orthorhombic Ni2PdNpO8 (Cmmm, #65) was studied in ML-r²SCAN+U (remark: without LO-TO splitting), where its highest optical phonon frequency at Γ equals 715 cm^-1.
RbNaDy2O4 (P63mc) was studied in ML-DFT-r2SCAN (remark: without LO-TO splitting), where its highest optical phonon frequency at Γ equals 560 cm^-1.
VCu6NO7 (P-1) was studied in ML-r²SCAN+U (remark: without LO-TO splitting), where its highest optical phonon frequency at Γ equals 892 cm^-1.
hexagonal La2CuAg3Pb2Br2O6 (P-6m2, #187) was studied in ML-DFT-r2SCAN (remark: without LO-TO splitting), where its highest optical phonon frequency at Γ equals 591 cm^-1.
Within ML-r²SCAN+U, tetragonal LiCaUH8 (I-4, #82) (remark: without LO-TO splitting) is found to have a highest optical phonon frequency at Γ of 1492 cm^-1.
Within ML-r²SCAN+rVV10, MgBe2Te3 (Cc) (remark: without LO-TO splitting) is found to have a highest optical phonon frequency at Γ of 467 cm^-1.
Within ML-DFT-r2SCAN, orthorhombic V2S (Pnnm, #58) (remark: without LO-TO splitting) is found to have a highest optical phonon frequency at Γ of 415 cm^-1.
Within ML-DFT-r2SCAN, trigonal Cs2Tl4O7 (P-31m, #162) (remark: without LO-TO splitting) is found to have a highest optical phonon frequency at Γ of 534 cm^-1.
monoclinic C7H5KOS (C2/c, #15) was studied in ML-DFT-r2SCAN (remark: without LO-TO splitting), where its highest optical phonon frequency at Γ equals 3311 cm^-1.
monoclinic GeMo2O8 (C2/c, #15) was studied in ML-DFT-HSE06 (remark: without LO-TO splitting), where its highest optical phonon frequency at Γ equals 1023 cm^-1.
Within ML-r²SCAN+rVV10, K16Ca3HgBr24 (R-3c) (remark: without LO-TO splitting) is found to have a highest optical phonon frequency at Γ of 201 cm^-1.
TiS2 (C2/c) was studied in ML-DFT-r2SCAN (remark: without LO-TO splitting), where its highest optical phonon frequency at Γ equals 413 cm^-1.
tetragonal Al2Ge2Pd5Pt (I4/mmm, #139) was studied in ML-DFT-r2SCAN (remark: without LO-TO splitting), where its highest optical phonon frequency at Γ equals 305 cm^-1.
Within ML-r²SCAN+U, monoclinic Sr2Co(OH)6 (P21/c, #14) (remark: without LO-TO splitting) is found to have a highest optical phonon frequency at Γ of 3775 cm^-1.
Within ML-r²SCAN+U, Mg11Mn2O13 (Immm) (remark: without LO-TO splitting) is found to have a highest optical phonon frequency at Γ of 618 cm^-1.
Within ML-r²SCAN+U, Sr8Gd7Cr7NiO30 (P-1) (remark: without LO-TO splitting) is found to have a highest optical phonon frequency at Γ of 722 cm^-1.
Y3Cd4Sb3Se3S10 (Pmmm) was studied in ML-r²SCAN+rVV10 (remark: without LO-TO splitting), where its highest optical phonon frequency at Γ equals 339 cm^-1.
Within ML-DFT-r2SCAN, cubic PuNi4Cd (F-43m, #216) (remark: without LO-TO splitting) is found to have a highest optical phonon frequency at Γ of 284 cm^-1.
orthorhombic CsSeF5 (Pnma, #62) was studied in ML-DFT-r2SCAN (remark: without LO-TO splitting), where its highest optical phonon frequency at Γ equals 645 cm^-1.
Rb3V5O14 (P31m) was studied in ML-DFT-r2SCAN (remark: without LO-TO splitting), where its highest optical phonon frequency at Γ equals 1030 cm^-1.
monoclinic ZnIn2Se2Te2 (C2, #5) was studied in ML-DFT-r2SCAN (remark: without LO-TO splitting), where its highest optical phonon frequency at Γ equals 207 cm^-1.
Within ML-DFT-r2SCAN, rhombohedral Cu24Al5 (R-3m, #166) (remark: without LO-TO splitting) is found to have a highest optical phonon frequency at Γ of 318 cm^-1.
Within ML-DFT-r2SCAN, monoclinic Rb3Mg6AlCdCO15 (Cm, #8) (remark: without LO-TO splitting) is found to have a highest optical phonon frequency at Γ of 1308 cm^-1.
Within ML-r²SCAN+U, BaTi7Cu15Ni7O30 (C2/m) (remark: without LO-TO splitting) is found to have a highest optical phonon frequency at Γ of 746 cm^-1.
Within ML-DFT-r2SCAN, orthorhombic LaW2O4F (Pbca, #61) (remark: without LO-TO splitting) is found to have a highest optical phonon frequency at Γ of 711 cm^-1.
Within ML-r²SCAN+U, monoclinic SiV3O9 (C2/m, #12) (remark: without LO-TO splitting) is found to have a highest optical phonon frequency at Γ of 1061 cm^-1.
monoclinic NaLi2ErCl6 (C2, #5) was studied in ML-r²SCAN+rVV10 (remark: without LO-TO splitting), where its highest optical phonon frequency at Γ equals 319 cm^-1.
trigonal InSnTe3 (P-31m, #162) was studied in ML-DFT-r2SCAN (remark: without LO-TO splitting), where its highest optical phonon frequency at Γ equals 207 cm^-1.
Within ML-DFT-r2SCAN, orthorhombic BaErKS3 (Cmcm, #63) (remark: without LO-TO splitting) is found to have a highest optical phonon frequency at Γ of 291 cm^-1.
triclinic Zn2Ga2O5 (P-1, #2) was studied in ML-DFT-r2SCAN (remark: without LO-TO splitting), where its highest optical phonon frequency at Γ equals 718 cm^-1.
Within ML-HSEsol, BaBi2V2O9 (I4/mmm) (remark: without LO-TO splitting) is found to have a highest optical phonon frequency at Γ of 931 cm^-1.
Cs2LiAlSb2 (Ibam) was studied in ML-r²SCAN+rVV10 (remark: without LO-TO splitting), where its highest optical phonon frequency at Γ equals 334 cm^-1.